Estimated by a model fitted to DFT

ML-estimated r2SCAN+rVV10 predicts that rhombohedral AgScO₂(0001) covered by hexagonal SrAs(101̄0) has a separation work of 2.13 J/m2.

ML-estimated r2SCAN+rVV10 predicts that L12 ThRh₃(100) covered by orthorhombic CaAg(001) has a separation work of 3.2 J/m2.

ML-estimated r2SCAN+rVV10 predicts that half-Heusler HoAuSn(110) covered by orthorhombic platinum digermanide (110) (remark: this method failed a lab check: work of separation) has a separation work of 1.94 J/m2.

ML-estimated r2SCAN+rVV10 gives orthorhombic Ag₂BaSnSe₄(010) covered by rhombohedral Sb₂TeSe₂(0001) a separation work of 0.24 J/m2.

ML-estimated r2SCAN+rVV10 predicts that orthorhombic scandium(III) telluride (001) covered by tetragonal Cu₂ZnSiTe₄(110) has a separation work of 0.68 J/m2.

ML-estimated r2SCAN+rVV10 predicts that C2/m TiO(20-1) on I-4m2 KGa3(112) (remark: this method failed a lab check: work of separation) has a separation work of 1.61 J/m2.

ML-estimated r2SCAN+rVV10 gives tetragonal SrGa₄(112) covered by β-Mo₂N(001) a separation work of 2.71 J/m2.

ML-estimated r2SCAN+rVV10 gives orthorhombic ditungsten carbide (101) covered by tetragonal tantalum arsenide (101) a separation work of 4.18 J/m2.